Estimates from a network trained on simulations for materials that may not exist (not first-principles results).

| crystal | theory | remark | result |
|---|---|---|---|
| amorphous Bi39Ge23Se30Te8 | ML-DFT-HSE06 | a learned potential made the glass | predicted gap without tail states 1.48 eV |
| amorphous Y2O3-MgO-SiO2 (33.3 mol% SiO2 and 28.2 mol% Y2O3, balance MgO) | ML-DFT-r2SCAN | a learned potential made the glass | predicted bandgap with tail states 4.29 eV |